Compound  Symmetry  System  Functional  IP [eV]
(201) Mg$_3$CaSi$_4$O$_{12}$ surface  C2  -  ML-GGA-PBEsol  6.49
(103) Sr$_9$Sb$_2$Te$_6$ surface  P2$_1$/c  -  ML-r²SCAN+rVV10  3.72
(20$\bar{1}$) AgTeO$_4$ surface  C2  -  ML-r²SCAN  7.15
(110) MoLiNaO$_4$ surface  Imma  -  ML-r²SCAN  6.85
Li2Pb2Se3  C2/m  (20-1) surface  ML-r²SCAN  4.24
(201) ScSbS$_3$ surface  Pnma  -  ML-r²SCAN+rVV10  5.81
In3PS3  R3m  (11-20) surface  ML-r²SCAN+rVV10  6.03
Cd2O(OH)2  P-3m1  (01-13) surface  ML-r²SCAN+rVV10  5.41
(101) Ca$_3$GeO$_5$ surface  I4/mcm  -  ML-r²SCAN  5.24
Fe2AlS2(BS3)  Pbam  (201) surface  ML-r²SCAN+U  5.48
(100) magnesium oxide surface  Cmcm  -  ML-r²SCAN  5.35
Pb2Bi2O7  C2/m  (110) surface  ML-r²SCAN  5.92
Ge2Si  Pmma  (100) surface  ML-r²SCAN  4.90
(001) WK$_2$S$_4$ surface  Pnma  -  ML-r²SCAN+rVV10  5.29
NaSrAs3O9  P-1  (201) surface  ML-r²SCAN+U  7.62
(101) SnBa$_2$O$_2$Se$_2$ surface  I4/mmm  -  ML-r²SCAN  4.30